monoclinic calcium selenide (CaSe) [P21/m, monoclinic]; ML-r2SCAN, quasi-harmonic to first order; mean linear thermal expansion coefficient at 300 K from r2SCAN: 14 ×10⁻⁶ K⁻¹
trigonal ZnGeTeO6 [P312, trigonal]; ML-r2SCAN, quasi-harmonic to first order; mean linear thermal expansion coefficient at 300 K from r2SCAN: 9 ×10⁻⁶ K⁻¹
orthorhombic yttrium aluminum nitride (YAlN2) [Pmc21, orthorhombic]; ML-r2SCAN meta-GGA; average linear thermal expansivity at T = 300 K: 5 ×10⁻⁶ K⁻¹
ZrPtGe [F-43m]; ML-r2SCAN meta-GGA; average linear thermal expansivity at T = 300 K: 7 ×10⁻⁶ K⁻¹
orthorhombic CrLa6Al5 intermetallic [Cmmm, orthorhombic]; ML-r2SCAN, quasi-harmonic to first order; mean linear thermal expansion coefficient at 300 K from r2SCAN: 13 ×10⁻⁶ K⁻¹
monoclinic barium platinum oxide (BaPt3O6) [C2/m, monoclinic]; ML-r2SCAN, quasi-harmonic to first order; mean linear thermal expansion coefficient at 300 K from r2SCAN: 6 ×10⁻⁶ K⁻¹
triclinic WScMgLiO6 [P-1, triclinic]; ML-r2SCAN, quasi-harmonic to first order; mean linear thermal expansion coefficient at 300 K from r2SCAN: 12 ×10⁻⁶ K⁻¹
rhombohedral ordered Hg0.2Mg0.8S [R3m, rhombohedral]; ML-r2SCAN+rVV10, quasi-harmonic to first order; mean linear thermal expansion coefficient at 300 K from r2SCAN: 5 ×10⁻⁶ K⁻¹
hexagonal LaMg2Ga3Ru2 intermetallic [P-62m, hexagonal]; ML-r2SCAN, quasi-harmonic to first order; mean linear thermal expansion coefficient at 300 K from r2SCAN: 12 ×10⁻⁶ K⁻¹
monoclinic MoY2O6; ML-r2SCAN, quasi-harmonic to first order; mean linear thermal expansion coefficient at 300 K from r2SCAN: 10 ×10⁻⁶ K⁻¹
Cr2RuS5 [P63/mmc]; ML-r2SCAN, quasi-harmonic to first order; mean linear thermal expansion coefficient at 300 K from r2SCAN: 8 ×10⁻⁶ K⁻¹
trigonal Mg2SeO [P3m1, trigonal]; ML-r2SCAN meta-GGA; average linear thermal expansivity at T = 300 K: 7 ×10⁻⁶ K⁻¹
Mg4Sc2Ta2Bi2O15 [Pm]; ML-r2SCAN meta-GGA; average linear thermal expansivity at T = 300 K: 7 ×10⁻⁶ K⁻¹
tetragonal zirconium niobium selenide (Zr4NbSe4) [I4/m, tetragonal]; ML-r2SCAN, quasi-harmonic to first order; mean linear thermal expansion coefficient at 300 K from r2SCAN: 10 ×10⁻⁶ K⁻¹
trigonal Ba10Zn3Ga2Rh5 intermetallic [P-3m1, trigonal]; ML-r2SCAN, quasi-harmonic to first order; mean linear thermal expansion coefficient at 300 K from r2SCAN: 16 ×10⁻⁶ K⁻¹
triclinic Al2CaSi6O16 [P1, triclinic]; ML-r2SCAN, quasi-harmonic to first order; mean linear thermal expansion coefficient at 300 K from r2SCAN: 4 ×10⁻⁶ K⁻¹